Machine-learning estimates, not calculations

At the estimated r2SCAN+rVV10 level, Ca(111) in contact with YOF(0001) (remark: this method failed a lab check: a work of adhesion's change between two substrates) shows a work of separation (WoS) of 0.54 J/m^2.
According to estimated r2SCAN+rVV10, a fcc Au(111)/hexagonal NdGa2(10-12) junction has a work of interfacial separation of 2.43 J/m^2.
According to estimated r2SCAN+rVV10, a tetragonal BaSe3(100)/rhombohedral Cs2O(0001) junction has a work of interfacial separation of 0.45 J/m^2.
According to estimated r2SCAN+rVV10, a cubic YB6(111)/trigonal PtSe2(0001) junction has a work of interfacial separation of 0.67 J/m^2.
According to estimated r2SCAN+rVV10, a rock-salt KI(100)/tetragonal AgTaF6(001) junction has a work of interfacial separation of 0.54 J/m^2.
According to estimated r2SCAN+rVV10, a hexagonal WC(10-10)/orthorhombic PdP2O6(010) junction (remark: this method failed a lab check: work of separation) has a work of interfacial separation of 0.99 J/m^2.
According to estimated r2SCAN+rVV10, an orthorhombic RbO(013)/cubic ZnSe(110) junction has a work of interfacial separation of 0.21 J/m^2.
According to estimated r2SCAN+rVV10, P63/mmc TiSe(10-10) on Fm-3m PbSe(100) (remark: this method failed a lab check: work of separation) has a work of interfacial separation of 0.44 J/m^2.
At the estimated r2SCAN+rVV10 level, an orthorhombic V6Si5(010)/C15 ScNi2(100) junction shows a work of interfacial separation of 3.99 J/m^2.
At the estimated r2SCAN+rVV10 level, Au(111) in contact with ZnF2(110) (remark: this method failed a lab check: a work of adhesion's change between two substrates) shows a work of separation (WoS) of 0.47 J/m^2.
According to estimated r2SCAN+rVV10, a tetragonal Pd4Se(100)/cubic HfW2(110) junction has a work of interfacial separation of 5.3 J/m^2.
At the estimated r2SCAN+rVV10 level, a SiO2(100) [P41212]/tetragonal MnF2(110) junction shows a work of interfacial separation of 1.94 J/m^2.
At the estimated r2SCAN+rVV10 level, a fcc Pd(100)/cubic LuRh2(100) junction shows a work of interfacial separation of 4.16 J/m^2.
At the estimated r2SCAN+rVV10 level, a hexagonal Nd(0001)/orthorhombic NiGe(001) junction shows a work of interfacial separation of 2.92 J/m^2.
According to estimated r2SCAN+rVV10, Pmmn CuTe(001) on Fd-3m HfMo2(100) has a work of interfacial separation of 2.52 J/m^2.
According to estimated r2SCAN+rVV10, Pa-3 PtP2(100) on I41/a BaMoO4(001) has a work of interfacial separation of 0.83 J/m^2.